formula & space group & system & method & remark & result \\
\hline
SnHf & F-43m, no. 216 & F_i defect & an ML model of the study of a defect (r2SCAN, against HSE06's band edges) & further charges may be stable & defect formation energy E_f (EF at midgap, most favorable chemical potentials) 1.3 eV \\
BaTi6O13 & P-1, no. 2 & Al_Ti defect & an ML model of the study of a defect (r2SCAN, against HSE06's band edges) & further charges may be stable & defect formation energy E_f (EF at midgap, most favorable chemical potentials) 0.5 eV \\
Ga2Ge2O7 & P2_1/c, no. 14 & Cl_O defect, at the allowed chemical potentials that minimize its formation energy & ML-r2SCAN+rVV10 with HSE06 band edges & further charges may be stable & defect formation energy with EF halfway between the VBM and CBM 0.7 eV \\
ordered Hf0.5Zr0.5O2 & P-1, no. 2 & Si_i defect & an ML model of the study of a defect (r2SCAN, against HSE06's band edges) & further charges may be stable & defect formation energy E_f (EF at midgap, most favorable chemical potentials) 0.4 eV \\
Ti2RhIrAs2 & Pm, no. 6 & O_As defect, at the allowed chemical potentials that minimize its formation energy & ML-r2SCAN with HSE06 band edges & further charges may be stable & defect formation energy with EF halfway between the VBM and CBM 5.3 eV \\
ordered CdSn0.5Si0.5As2 & I-4, no. 82 & P_As defect, at the allowed chemical potentials that minimize its formation energy & ML-r2SCAN+rVV10 with HSE06 band edges & further charges may be stable & defect formation energy with EF halfway between the VBM and CBM 0.1 eV \\
Sr2Al2O5 & Fmmm, no. 69 & Ga_Al defect, at the allowed chemical potentials that minimize its formation energy & ML-r2SCAN with HSE06 band edges & further charges may be stable & defect formation energy with EF halfway between the VBM and CBM 0.0 eV \\
BaCaMnB3O8 & P-1, no. 2 & Cl_O defect & an ML model of the study of a defect (r2SCAN+rVV10, against HSE06's band edges) & further charges may be stable & defect formation energy E_f (EF at midgap, most favorable chemical potentials) 2.0 eV \\
Sr2CuGaO3S & P4/nmm & N on O's site, in the growth that favours it most & ML-r2SCAN with HSE06 band edges & further charges may be stable & defect formation energy with EF halfway between the VBM and CBM 3.0 eV \\
Ag3SbSe2S2 & C2 & cerium atom occupying a silver lattice site, at the allowed chemical potentials that minimize its formation energy & ML-r2SCAN+rVV10 with HSE06 band edges & further charges may be stable & defect formation energy with EF halfway between the VBM and CBM 2.1 eV \\
RhAsSe & Pca2_1, no. 29 & V_As defect, at the allowed chemical potentials that minimize its formation energy & ML-r2SCAN with HSE06 band edges & further charges may be stable & defect formation energy with EF halfway between the VBM and CBM 2.1 eV \\
Ag2HgSiTe2Se2 & C2, no. 5 & Au_Hg defect, at the allowed chemical potentials that minimize its formation energy & ML-r2SCAN with HSE06 band edges & further charges may be stable & defect formation energy with EF halfway between the VBM and CBM 0.6 eV \\